Estimated by a model fitted to DFT

1. tetragonal CoPt(001)/tetragonal Sr$_{2}$ZnN$_{2}$(110): estimated r2SCAN+rVV10 (remark: this method failed a lab check: work of separation) work of separation 2.33 J/m²